Estimates for ideal, clean interfaces

Q: What does surrogate r2SCAN+rVV10 give for tetragonal NiSi3P4(102) deposited on monoclinic Sr2B2O5(101)?
A: The W_sep is 0.52 J m⁻².

Task: estimate the surrogate r2SCAN+rVV10 result for orthorhombic Ti6Ge5(010) deposited on orthorhombic Y3Ge4(001).
Answer: W_sep 2.05 J m⁻²

Task: estimate the surrogate r2SCAN+rVV10 result for 3C-Ag(100) deposited on B1 TbTe(100).
Answer: W_sep 1.23 J m⁻²

Task: estimate the surrogate r2SCAN+rVV10 result for P6/mmm ScB2(10-11) on Pm-3m LuPd(100).
Answer: W_sep 2.63 J m⁻²

Q: What does surrogate r2SCAN+rVV10 give for face-centered cubic Rh(111) deposited on cubic CdS(110) (remark: this method failed a lab check: work of separation)?
A: The W_sep is 1.94 J m⁻².

Q: What does surrogate r2SCAN+rVV10 give for tetragonal Cs2HgO2(101) deposited on cubic C(111)?
A: The W_sep is 0.4 J m⁻².

Task: estimate the surrogate r2SCAN+rVV10 result for MAX-phase V2GaC(0001) deposited on CsCl-type YAg(111).
Answer: W_sep 3.1 J m⁻²

Q: What does surrogate r2SCAN+rVV10 give for L12-ordered CuAu3(100) deposited on fcc Cu(111)?
A: The W_sep is 3.06 J m⁻².

Task: estimate the surrogate r2SCAN+rVV10 result for β-BiF3(100) deposited on trigonal MgCl2(0001).
Answer: W_sep 0.24 J m⁻²

Task: estimate the surrogate r2SCAN+rVV10 result for cubic TlBr(110) deposited on rhombohedral NaInSe2(10-14).
Answer: W_sep 0.41 J m⁻²

Task: estimate the surrogate r2SCAN+rVV10 result for tetragonal Sr2Nb5O9(001) deposited on rhombohedral Ba2NF(0001) (remark: this method failed a lab check: work of separation).
Answer: W_sep 0.92 J m⁻²

Task: estimate the surrogate r2SCAN+rVV10 result for CoAl(110) on PdSi(011) (MnP structure) (remark: this method has passed no lab check, and failed one on pairs that react).
Answer: W_sep 2.99 J m⁻²

Task: estimate the surrogate r2SCAN+rVV10 result for CaF2-type NiSi2(110) deposited on trigonal MgBr2(0001) (remark: this method failed a lab check: work of separation).
Answer: W_sep 0.24 J m⁻²

Q: What does surrogate r2SCAN+rVV10 give for hexagonal NiAs(10-10) deposited on monoclinic HfS3(001) (remark: this method failed a lab check: work of separation)?
A: The W_sep is 0.3 J m⁻².

Task: estimate the surrogate r2SCAN+rVV10 result for cubic ZrN(100) deposited on rock-salt SrPo(100) (remark: this method failed a lab check: work of separation).
Answer: W_sep 0.79 J m⁻²

Q: What does surrogate r2SCAN+rVV10 give for hexagonal AlN(11-20) deposited on cubic Cs2SnCl6(100)?
A: The W_sep is 0.28 J m⁻².

Task: estimate the surrogate r2SCAN+rVV10 result for I-42d AgGaS2(110) on R-3m KErS2(0001).
Answer: W_sep 0.31 J m⁻²

Task: estimate the surrogate r2SCAN+rVV10 result for orthorhombic NiSi(001) deposited on trigonal PtSe2(0001).
Answer: W_sep 1.06 J m⁻²

Task: estimate the surrogate r2SCAN+rVV10 result for SiO2(110) (I-42d) deposited on trigonal MgI2(0001).
Answer: W_sep 0.22 J m⁻²

Q: What does surrogate r2SCAN+rVV10 give for hexagonal YGa2(10-11) deposited on monoclinic HfTe3(001)?
A: The W_sep is 1 J m⁻².

Task: estimate the surrogate r2SCAN+rVV10 result for tetragonal Sn(100) deposited on cubic Y2O3(110) (remark: this method failed a lab check: work of separation).
Answer: W_sep 0.82 J m⁻²

Task: estimate the surrogate r2SCAN+rVV10 result for Y(0001) on top of In2O3(01−12) (corundum type) (remark: this method failed a lab check: a work of adhesion's change between two substrates).
Answer: W_sep 5.27 J m⁻²

Q: What does surrogate r2SCAN+rVV10 give for cubic Si(100) deposited on orthorhombic Bi2TeO5(100)?
A: The W_sep is 1.85 J m⁻².

Task: estimate the surrogate r2SCAN+rVV10 result for cubic ScPt3(110) deposited on tetragonal Ti5Te4(110).
Answer: W_sep 2.38 J m⁻²

Q: What does surrogate r2SCAN+rVV10 give for body-centered cubic Na(100) deposited on cubic SrO(100) (remark: this method failed a lab check: work of separation)?
A: The W_sep is 0.37 J m⁻².

Task: estimate the surrogate r2SCAN+rVV10 result for rhombohedral RbTmS2(0001) deposited on monoclinic Zn3Mo2O9(001).
Answer: W_sep 0.5 J m⁻²

Q: What does surrogate r2SCAN+rVV10 give for tetragonal Nd2O2Te(103) deposited on cubic CdSe(110)?
A: The W_sep is 0.65 J m⁻².

Q: What does surrogate r2SCAN+rVV10 give for Pm-3n Nb3Pt(111) on P63/mmc Tl(0001)?
A: The W_sep is 2.09 J m⁻².

Task: estimate the surrogate r2SCAN+rVV10 result for Pnma NiGe(001) on Pbcn Mo2C(010).
Answer: W_sep 3.43 J m⁻²

Task: estimate the surrogate r2SCAN+rVV10 result for hexagonal TiB2(0001) deposited on hexagonal Re(0001).
Answer: W_sep 5.73 J m⁻²

Task: estimate the surrogate r2SCAN+rVV10 result for SiO2(001) (P41212) deposited on monoclinic TiS3(001).
Answer: W_sep 0.35 J m⁻²

Q: What does surrogate r2SCAN+rVV10 give for tetragonal CuMnAs(001) deposited on cubic ZnTe(100) (remark: this method failed a lab check: work of separation)?
A: The W_sep is 1.4 J m⁻².